These calculated values have been blurred a little, so none is exact.

For reference, the approximate r2SCAN+rVV10 with HSE06 band edges valence-band offset (MoSTe minus ZrSSe) for ZrSSe on MoSTe (remark: unreliable, as it has next to no gap; this method failed a lab check: barrier for holes) is about 1.01 eV.
Approximate r2SCAN+rVV10 with HSE06 band edges valence-band offset (CdI2 minus HfSe3) for monolayer HfSe3 stacked on monolayer CdI2 (remark: this method failed a lab check: barrier for holes): -0.80 eV.
According to approximate r2SCAN+rVV10 with HSE06 band edges, the valence-band offset (phosphorene minus WSeTe) for WSeTe on phosphorene (remark: this method failed a lab check: barrier for holes) equals about -0.63 eV.
Approximate r2SCAN+rVV10 with HSE06 band edges valence-band offset (WSe2 minus WSeS) for monolayer WSeS stacked on monolayer WSe2 (remark: this method failed a lab check: barrier for holes): 1.05 eV.
For monolayer LaOCl stacked on monolayer PtSeS (remark: this method failed a lab check: barrier for holes), we find the approximate r2SCAN+rVV10 with HSE06 band edges valence-band offset (PtSeS minus LaOCl) to be about 1.66 eV.
Here the valence-band offset (SnS minus GaGeTe) for GaGeTe on SnS (remark: this method failed a lab check: barrier for holes) is given by approximate r2SCAN+rVV10 with HSE06 band edges as about 0.20 eV.
The valence-band offset (MoSSe minus WSeS) obtained with approximate r2SCAN+rVV10 with HSE06 band edges for monolayer WSeS stacked on monolayer MoSSe (remark: this method failed a lab check: barrier for holes) is about 0.42 eV.
With exchange and correlation described by approximate r2SCAN+rVV10 with HSE06 band edges, the valence-band offset (In2Se3-up minus PbI2) for monolayer PbI2 stacked on monolayer In2Se3-up (remark: this method failed a lab check: barrier for holes) is about -0.20 eV.
For Mo0.25W0.75Te2 on PtTeSe (remark: this method failed a lab check: barrier for holes), we find the approximate r2SCAN+rVV10 with HSE06 band edges valence-band offset (PtTeSe minus Mo0.25W0.75Te2) to be -0.8 eV.
The short answer is that the approximate r2SCAN+rVV10 with HSE06 band edges valence-band offset (MoSeTe minus PtSeTe) for PtSeTe on MoSeTe (remark: this method failed a lab check: barrier for holes) is about -0.35 eV.
